Estimated by a model fitted to DFT

Formula & Functional & Remark & Work of separation [J/m2] \\
\hline
cubic TaN (100)/half-Heusler ThNiSn (100) junction & estimated r2SCAN+rVV10 & this method failed a lab check: work of separation & 1.7 \\
cubic NbN (100)/zinc-blende AgI (110) junction & estimated r2SCAN+rVV10 & this method failed a lab check: work of separation & 0.6 \\
film of Cr (110) on BN (0001) (layered boron nitride structure) & estimated r2SCAN+rVV10 & this method failed its lab check & 1.3 \\
hexagonal Nb4AlC3 (0001)/α-Al (100) junction & estimated r2SCAN+rVV10 & - & 4 \\
Cmcm YSi(001) on Pm-3m TmAu(110) & estimated r2SCAN+rVV10 & - & 2 \\
cubic LuPd (100)/face-centered cubic Pd (100) junction & estimated r2SCAN+rVV10 & - & 4.9 \\
cubic MgAg (110)/orthorhombic YCuS2 (100) junction & estimated r2SCAN+rVV10 & this method failed a lab check: work of separation & 0.8 \\
cubic CoGa (111)/monoclinic MnPS3 (001) junction & estimated r2SCAN+rVV10 & this method failed a lab check: work of separation & 1.4 \\